At the ML-RPBE level, the (110) surface of Nb6AlIrRh5Au (Fm-3m) shows a RPBE adsorption energy of H of -0.6 eV.
At the ML-r²SCAN level, amorphous Si44Ca36Ti20 oxide (remark: a learned potential made the glass) shows a static dielectric constant ε0 of 10.